CaMo$_{2}$As$_{2}$ [No. 139], (103) slab
functional: ML-DFT (r2SCAN)
workfunction: 3.97 eV

BaPdAl [No. 57]
functional: ML-DFT (r2SCAN)
estimated band gap: 0.00 eV

BaNb$_{4}$O$_{6}$ (001) on a CaS (100) substrate
functional: ML-r2SCAN+rVV10 with HSE06 band edges
remark: this method failed a lab check
Φ$_{Bn}$: 1.36 eV

amorphous Al52Mg29Si19 oxide
functional: ML-r2SCAN+rVV10
remark: a learned potential made the glass
E$_{form}$: -3.11 eV/atom

melt-quenched amorphous Si-Al-Ca-O-N (cation ratio Si:Al:Ca = 68:27:5, N/(N+O) = 0.45)
functional: ML-DFT (r2SCAN)
remark: a learned potential made the glass
ε$_{s}$: 7.6

RbTh$_{2}$Sn$_{2}$ [No. 139], (105) slab
functional: ML-r2SCAN+rVV10
workfunction: 2.87 eV

Pt(001) on N-ended Ta2N(−12−11) (ε-Fe2N structure)
functional: ML-r2SCAN+rVV10
remark: this method failed a lab check
work of separation: 4.56 J m⁻²

BiAlWO$_{6}$ [No. 167]
functional: ML-DFT (r2SCAN)
modulus of rigidity (G): 80 GPa

Mg$_{6}$Au$_{3}$Cd [No. 11], (31-1) slab
functional: ML-DFT (r2SCAN)
workfunction: 3.92 eV

RhSn2 on 6H-SiC(0001)
functional: ML-r2SCAN with HSE06 band edges
remark: this method failed a lab check
Φ$_{Bn}$: 1.23 eV

Zn15Fe2Co9Pt2 [Pnnm], (100) surface
functional: ML-DFT (r2SCAN)
workfunction: 4.63 eV

neodymium oxide [No. 148], N atom occupying an O lattice site ($\mathrm{N_{O}}$), at the allowed chemical potentials that minimize its formation energy
functional: ML-r2SCAN with HSE06 band edges
remark: further charges may be stable
midgap formation energy: 1.43 eV